All values below are estimates from a machine-learned model of what the named method would give, not calculations or measurements. Some random noise has been added.

Estimated r2SCAN+rVV10 relaxed interfacial work of separation for the Mo(110)/HfO₂(100) (polar orthorhombic hafnia type) interface after the addition of an amount of H equivalent to 0.55 ML (remark: this method failed a lab check: a work of adhesion's change between two substrates): 1.5 J/m^2.
Within estimated DFT-HSE06, the binding energy (positive if they attract) (between neutral defects) for a F-on-O substitution neighboring a P-on-Si substitution (FO–PSi) in sinoite (disilicon dinitride oxide) comes to 1.1 eV.
[estimated DFT-HSE06] The binding energy E$_b$ (neutral defects, positive = bound) for a pair made of a molybdenum dopant on a hafnium site and a hafnium vacancy in hafnium oxide (Pca2$_1$) is 2.80 eV.
What does estimated DFT-HSE06 give for the cumulative binding energy of the vacancy-dopant cluster Ge3SnV in diamond cubic silicon (Fd3̄m, No. 227) (remark: all defects neutral)? 2.35 eV.
Entry for the Pd₂Ge/Si(111) heterointerface hosting a single W interstitial (remark: an idealized interface): estimated DFT-r2SCAN segregation energy (best interface site versus semiconductor bulk, negative values favour pile-up) = -1.67 eV.
In the estimated DFT-HSE06 description of Sb on Ge's site next to Sb on Si's site in zinc-blende SiGe (F-43m, an ordered alloy), the pair binding energy (energy cost of separating the pair) for neutral pair from neutral constituents is 0.4 eV.
System: interstitial F attached to a complex of one vacancy and two Bi on adjoining lattice sites in α-Ge; functional: estimated DFT-HSE06; attachment energy (one extra neutral interstitial joining a neutral cluster, positive if bound): 1.6 eV.
We consider the Ti-W pair (Ti_i–W_Si) in 4H-SiC, for which the estimated DFT-HSE06 Eb for neutral defects (> 0 is attractive) is 3.3 eV.
Checked the estimated r2SCAN+rVV10 relaxed separation work for the Ba(110)/fluorite-type ThO₂(111) stack with O at 6.6 atoms per nm² between the layers (remark: this method failed a lab check: a work of adhesion's change between two substrates) and got 0.55 J/m^2.
